Estimates, from a fitted model

Table. ML-estimated bulk modulus [gigapascals].
Tl4Sn2Te5 is 21
ZrFe2In2 is 100
Ba2ClN is 43
K0.98Rb0.02ZrF5 is 32
Ba2Al7H31Cd3 is 19
CaP12Ru4 is 170
PrAgGe is 80
Hf2SnBi2Te4S4 is 39
MnC5O3N5Na5 is 27
Fe1.997La0.4Mn0.588O4 is 160
Li2Sm2Mn6Ge5C3 is 100
Zn0.1Ba1.9VO4 is 71
BiBa2O5 is 75
Ba2CaBi2(CuO4)2 is 65
MgOs2Br2O10 is 21
Ca2MnTl2(BiO4)2 [I4/mmm, #139] is 55
Sr6Sn7O20 is 170
CaSnSe3 is 41
Zn3Bi2 [P-3m1, #164] is 46
Rb2C(PO4)2 is 36
NaAu3 is 90
Ni6MoS is 190
MnMgAs is 60
B0.34C0.66N0.67 [F-43m, #216] is 42